Machine-learning estimates for materials that may not exist

Within ML-r2SCAN+rVV10, Fm-3m Li2Se(111) on I-42d AgGaTe2(101) (remark: this method failed a lab check) is found to have a work of separation of 0.29 J/m².
Within ML-r2SCAN+rVV10, an orthorhombic SiS2(010)/tetragonal SnO2(110) stack (remark: this method failed a lab check) is found to have a work of separation of 0.28 J/m².
Within ML-r2SCAN+rVV10, a matlockite-type BaHBr(001)/hexagonal Si3N4(10-10) stack (remark: this method failed a lab check) is found to have a work of separation of 0.70 J/m².
Within ML-r2SCAN+rVV10, a MgCu2-type YPt2(110)/tetragonal Ni3P(110) stack (remark: this method failed a lab check) is found to have a work of separation of 2.92 J/m².
Within ML-r2SCAN+rVV10, P-3m1 La2O3(0001) on R3c Ag3AsSe3(11-20) (remark: this method failed a lab check) is found to have a work of separation of 0.62 J/m².
a bct In(101)/cubic LiCl(100) stack was studied in ML-r2SCAN+rVV10 (remark: this method failed a lab check), where its work of separation equals 0.25 J/m².
a L12 VRh3(110)/fcc Cu(110) stack, coincidence cell 4 was studied in ML-r2SCAN+rVV10 (remark: this method failed a lab check), where its work of separation equals 4.19 J/m².
Within ML-r2SCAN+rVV10, I41/amd Sn(110) on Pmn21 Cu2HgSiS4(010) (remark: this method failed a lab check) is found to have a work of separation of 0.50 J/m².
Within ML-r2SCAN+rVV10, F-43m TiNiSn(110) on I4/mcm AgAuF4(100) (remark: this method failed a lab check) is found to have a work of separation of 3.94 J/m².
Pnma Ni2Si(101) on Cmce Ba2PdF6(111), fit 2 was studied in ML-r2SCAN+rVV10 (remark: this method failed a lab check), where its work of separation equals 0.96 J/m².
Within ML-r2SCAN+rVV10, a hexagonal NbSi2(0001)/FeSi-type PdGa(100) stack (remark: this method failed a lab check) is found to have a work of separation of 2.87 J/m².
a tetragonal TaTe4(100)/cubic NaCl(100) stack was studied in ML-r2SCAN+rVV10 (remark: this method failed a lab check), where its work of separation equals 0.20 J/m².
P-4m2 InGaP2(100) [zincblende (110)] on P-3m1 Ge2Sb2Te5(0001) was studied in ML-r2SCAN+rVV10 (remark: this method failed a lab check), where its work of separation equals 0.34 J/m².
Within ML-r2SCAN+rVV10, a rhombohedral NaInSe2(10-14)/fcc Cu(110) stack, coincidence cell 2 (remark: this method failed a lab check) is found to have a work of separation of 1.40 J/m².
Within ML-r2SCAN+rVV10, a hexagonal Ta3AlC2(0001)/half-Heusler ZrCoBi(110) stack (remark: this method failed a lab check) is found to have a work of separation of 3.76 J/m².
R-3m Sb2Te2Se(0001) on R-3m NaYS2(0001) was studied in ML-r2SCAN+rVV10 (remark: this method failed a lab check), where its work of separation equals 0.29 J/m².
a cubic NaCl(100)/orthorhombic BaBr2(101) stack was studied in ML-r2SCAN+rVV10 (remark: this method failed a lab check), where its work of separation equals 0.25 J/m².
Within ML-r2SCAN+rVV10, a hexagonal GaN(10-10)/orthorhombic Cu2GeTe3(010) stack (remark: this method failed a lab check) is found to have a work of separation of 0.84 J/m².
a double perovskite Ca3WO6(001)/tetragonal Si3Ge(110) [diamond structure (100)] stack was studied in ML-r2SCAN+rVV10 (remark: this method failed a lab check), where its work of separation equals 1.70 J/m².
Cmce Bi2TeO6(010) on R-3m B6O(01-12) was studied in ML-r2SCAN+rVV10 (remark: this method failed a lab check), where its work of separation equals 3.79 J/m².
a cubic GaN(110)/tetragonal CuMnAs(100) stack was studied in ML-r2SCAN+rVV10 (remark: this method failed a lab check), where its work of separation equals 1.77 J/m².
Fm-3m Ag(100) on Pnma LaYO3(110) was studied in ML-r2SCAN+rVV10 (remark: this method failed a lab check), where its work of separation equals 0.88 J/m².
a body-centered cubic Nb(110)/monoclinic SrBi2O4(100) stack, coincidence cell 2 was studied in ML-r2SCAN+rVV10 (remark: this method failed a lab check), where its work of separation equals 1.47 J/m².
Within ML-r2SCAN+rVV10, R-3m LiPb(10-11) on P-3m1 CaMg2Sb2(0001) (remark: this method failed a lab check) is found to have a work of separation of 0.84 J/m².
Within ML-r2SCAN+rVV10, Fm-3m ZrN(100) on Cmcm ZrTe5(010) (remark: this method failed a lab check) is found to have a work of separation of 1.09 J/m².
Within ML-r2SCAN+rVV10, Pm-3m BaMoO3(100) on Pnma SrZrO3(001) (remark: this method failed a lab check) is found to have a work of separation of 2.29 J/m².
Within ML-r2SCAN+rVV10, P-3m1 La2O3(0001) on Fm-3m BaSe(100) (remark: this method failed a lab check) is found to have a work of separation of 0.55 J/m².
Within ML-r2SCAN+rVV10, a cubic KBr(110)/cubic C(100) stack, coincidence cell 3 (remark: this method failed a lab check) is found to have a work of separation of 0.33 J/m².
Within ML-r2SCAN+rVV10, an orthorhombic OsP2(010)/hexagonal MoSe2(0001) stack, coincidence cell 2 (remark: this method failed a lab check) is found to have a work of separation of 0.40 J/m².
a B1 MgO(100)/pyrochlore Lu2Sn2O7(110) stack was studied in ML-r2SCAN+rVV10 (remark: this method failed a lab check), where its work of separation equals 0.91 J/m².
Within ML-r2SCAN+rVV10, a face-centered cubic Au(111)/cubic LaAlO3(100) stack, coincidence cell 2 (remark: this method failed a lab check) is found to have a work of separation of 1.01 J/m².
a cubic MgAu(100)/anti-K2NiF4-type Ca4Bi2O(001) stack was studied in ML-r2SCAN+rVV10 (remark: this method failed a lab check), where its work of separation equals 1.14 J/m².